Surrogate-model predictions for possibly hypothetical materials (not simulated directly):

ML-r2SCAN+U predicts that FeRhO<sub>2</sub>(SO<sub>4</sub>) (P2<sub>1</sub>/m, monoclinic) has an estimated E<sub>gap</sub> of 0.98 eV.
ML-r2SCAN+rVV10 with HSE06 band edges predicts that P-3m1 Ag2F(01-11) on I-42d SiO2(100) (remark: this method failed a lab check) has an n-type SBH of 3.59 eV.
ML-HSE06 hybrid DFT gives Ni on Na's site in Na2NiH6 (Fm-3m) (remark: further charges may be stable) a transition level ε(-/0) measured from the VBM of 3.58 eV.
ML-r2SCAN meta-GGA gives ErZnGe (P63mc) a ρ(300 K) of 27.1 micro-ohm cm.